Predictions of a model fitted to DFT for known or invented materials (not calculations):

ML-r²SCAN run on Ti3Ni2Ga3 (P-62m, #189) finished: ε2 at 1 eV excluding the intraband (Drude) term = 43.1
ML-r²SCAN run on NaFe4B4 (P-62m, #189) finished: ε2 at 1 eV excluding the intraband (Drude) term = 25.7
ML-r²SCAN run on Ca3Cu7Ti4 (C2/m, #12) finished: ε2 at 1 eV excluding the intraband (Drude) term = 35.8
ML-r²SCAN run on V15Au (Pmmm, #47) finished: ε2 at 1 eV excluding the intraband (Drude) term = 45.8
ML-r²SCAN run on SrIrPdHf2 (P-62m, #189) finished: ε2 at 1 eV excluding the intraband (Drude) term = 27.9
ML-r²SCAN run on Y2Cu3Ru2 (C2/m, #12) finished: ε2 at 1 eV excluding the intraband (Drude) term = 40.3
ML-r²SCAN run on Ca2IrPdP2 (P-6m2, #187) finished: ε2 at 1 eV excluding the intraband (Drude) term = 12.5
ML-r²SCAN run on BaSrZn4 (Immm) finished: ε2 at 1 eV excluding the intraband (Drude) term = 31.2
ML-r²SCAN run on Al12Zn8Cu5Au5 (P4/mmm, #123) finished: ε2 at 1 eV excluding the intraband (Drude) term = 48.7
ML-r²SCAN run on MgSc4Au5 (P4/mmm, #123) finished: ε2 at 1 eV excluding the intraband (Drude) term = 16.1
ML-r²SCAN run on Al3BiMo3Pt12W18 (P4/mmm, #123) finished: ε2 at 1 eV excluding the intraband (Drude) term = 46.3
ML-r²SCAN run on Sr6Al2GaSi4Au (Cmm2, #35) finished: ε2 at 1 eV excluding the intraband (Drude) term = 13.6
ML-r²SCAN run on LaMn3Zn (P21/m, #11) finished: ε2 at 1 eV excluding the intraband (Drude) term = 42.8
ML-r²SCAN+rVV10 run on LiGa5 (P6/mmm) finished: ε2 at 1 eV excluding the intraband (Drude) term = 68
ML-r²SCAN run on Ta2W2Ru (I4/mmm, #139) finished: ε2 at 1 eV excluding the intraband (Drude) term = 41.2
ML-r²SCAN run on Hf4O (I-42d, #122) finished: ε2 at 1 eV excluding the intraband (Drude) term = 32.4
ML-r²SCAN run on La6NiAg2IrRu2 (P-6, #174) finished: ε2 at 1 eV excluding the intraband (Drude) term = 37.6
ML-r²SCAN run on PdSr4Zn (C2/m, #12) finished: ε2 at 1 eV excluding the intraband (Drude) term = 25.9
ML-r²SCAN run on Y4AlN2S (P2/m) finished: ε2 at 1 eV excluding the intraband (Drude) term = 17.2
ML-r²SCAN run on Ba2In3Ge (Cm, #8) finished: ε2 at 1 eV excluding the intraband (Drude) term = 21.2
ML-r²SCAN run on Sc3CrGa3Si2 (P-62m, #189) finished: ε2 at 1 eV excluding the intraband (Drude) term = 25.5
ML-r²SCAN run on SnPt2Al2 (I4/mmm, #139) finished: ε2 at 1 eV excluding the intraband (Drude) term = 32.5
ML-r²SCAN run on Sc6Tl3Ag3I4 (Cmcm, #63) finished: ε2 at 1 eV excluding the intraband (Drude) term = 17.9
ML-r²SCAN run on YSc9Pd4Ru6Pt (P4/mmm, #123) finished: ε2 at 1 eV excluding the intraband (Drude) term = 30.3
ML-r²SCAN run on ScRuRhGa (P-6m2, #187) finished: ε2 at 1 eV excluding the intraband (Drude) term = 35.7
ML-r²SCAN run on UAu2Zn2As2 (C2/m) finished: ε2 at 1 eV excluding the intraband (Drude) term = 21.6
ML-r²SCAN+rVV10 run on Se2HfN (P4/nmm, #129) finished: ε2 at 1 eV excluding the intraband (Drude) term = 2.54
ML-r²SCAN run on SrCa4Pd (Immm, #71) finished: ε2 at 1 eV excluding the intraband (Drude) term = 24.1
ML-r²SCAN run on TiNi3Si2 (C2/m, #12) finished: ε2 at 1 eV excluding the intraband (Drude) term = 38.1
ML-r²SCAN run on Ba3Pt3Zn (Cmcm, #63) finished: ε2 at 1 eV excluding the intraband (Drude) term = 24.2
ML-r²SCAN run on Ti12Zn3Ga (P4/mmm) finished: ε2 at 1 eV excluding the intraband (Drude) term = 44.7
ML-r²SCAN run on Li4Ti2Al2Zn2AsPd5 (Pmmn, #59) finished: ε2 at 1 eV excluding the intraband (Drude) term = 32.9